compound & functional & remark & φ$_{Bn}$ [eV] \\
\hline
GaN(000$\bar{1}$)/La$_5$Si$_3$ interface & ML-r2SCAN with HSE06 band edges & this method failed a lab check & 0.96 \\
Si(001)/NiZn interface, with C segregated at the interface & ML-r2SCAN with HSE06 band edges & this method failed a lab check & 0.52 \\
diamond(001)/TiGa$_3$ interface & ML-r2SCAN with HSE06 band edges & this method failed a lab check & 3.95 \\
Sc3FeC4 on AlGaAs2(110) & ML-r2SCAN with HSE06 band edges & this method failed a lab check & 0.66 \\
ZnO(10$\bar{1}$0)/ZrPt$_3$ interface & ML-r2SCAN with HSE06 band edges & this method failed a lab check & -0.09 \\
Si(110)/TiCu interface, with Ti segregated at the interface & ML-r2SCAN with HSE06 band edges & this method failed a lab check & 0.34 \\
3C-SiC(110)/YGa$_2$ interface & ML-r2SCAN with HSE06 band edges & this method failed a lab check & 0.73 \\
6H-SiC(000$\bar{1}$)/Pt$_5$Ga$_3$ interface & ML-r2SCAN with HSE06 band edges & this method failed a lab check & 0.89 \\